# Surrogate-model predictions for possibly hypothetical materials

When Ga2Pd4ScCa2 (No. 12) is calculated with ML-r2SCAN meta-GGA, the plasmonic quality −ε1/ε2 at 633 nm is 0.57.
We ran ML-r2SCAN meta-GGA on Rh6Pd4Co2Y9Ba12 (No. 12) and found that its plasmonic quality −ε1/ε2 at 633 nm is 0.09.
We ran ML-r2SCAN meta-GGA on Ca3Ni6PtGe2 (R-3m) and found that its plasmonic quality −ε1/ε2 at 633 nm is 0.47.
When Zr2UZn4Si3Tc5Ag (No. 12) is calculated with ML-r2SCAN meta-GGA, the plasmonic quality −ε1/ε2 at 633 nm is 0.00.
We ran ML-r2SCAN meta-GGA on YbNiZn2 (Cmcm) and found that its plasmonic quality −ε1/ε2 at 633 nm is 0.59.
When Y3Cr2Ga (P-3m1) is calculated with ML-r2SCAN meta-GGA, the plasmonic quality −ε1/ε2 at 633 nm is 0.03.
We ran ML-r2SCAN meta-GGA on Zn2YMg9 (R-3m) and found that its plasmonic quality −ε1/ε2 at 633 nm is 0.76.
We ran ML-r2SCAN meta-GGA on ZnIn3Sr (No. 12) and found that its plasmonic quality −ε1/ε2 at 633 nm is 0.35.
When Be4PtPd (No. 216) is calculated with ML-r2SCAN meta-GGA, the plasmonic quality −ε1/ε2 at 633 nm is 0.24.
When Ba2MgCu3Ge4 (I-4m2) is calculated with ML-r2SCAN meta-GGA, the plasmonic quality −ε1/ε2 at 633 nm is 0.18.
When Al3Pt4MgSr2 (No. 115) is calculated with ML-r2SCAN meta-GGA, the plasmonic quality −ε1/ε2 at 633 nm is 0.84.
We ran ML-r2SCAN meta-GGA on Sc6Zn7 (R3m) and found that its plasmonic quality −ε1/ε2 at 633 nm is 0.40.
When CuSi2 (No. 63) is calculated with ML-r2SCAN meta-GGA, the plasmonic quality −ε1/ε2 at 633 nm is 0.06.
When InMgY (No. 194) is calculated with ML-r2SCAN meta-GGA, the plasmonic quality −ε1/ε2 at 633 nm is 0.12.
When CuNi2Sn2 (No. 127) is calculated with ML-r2SCAN meta-GGA, the plasmonic quality −ε1/ε2 at 633 nm is 0.19.
When Al2GaLa8 (No. 71) is calculated with ML-r2SCAN meta-GGA, the plasmonic quality −ε1/ε2 at 633 nm is 0.41.